Surrogate-model predictions

{"compound": "zinc-blende ZnTe", "system": "complex of substitutional Li on the Zn site and the Al_Zn substitutional defect at nearest-neighbour separation", "method": "ML-predicted HSE06", "neutral binding energy [eV]": 2.61}
{"compound": "zinc-blende GaSb", "space_group": "F-43m", "system": "one Br atom in place of a host Sb atom paired with the Zn_Ga substitutional defect at nearest-neighbour distance", "method": "ML-HSE06", "pair binding energy (Br_Sb(+2) + Zn_Ga(-1) → Br_Sb–Zn_Ga(+1)) [eV]": 0.76}
{"compound": "zinc-blende InP", "system": "one F atom in an interstitial position next to the Sc-on-In substitution", "method": "estimated HSE06", "binding energy (positive if they attract) (between neutral defects) [eV]": 0.37}
{"compound": "alpha-GaN", "system": "As_N-Te_N complex", "method": "estimated HSE06", "remark": "shallow levels aren't counted", "ε(+2/+1) − E_V [eV]": 0.54}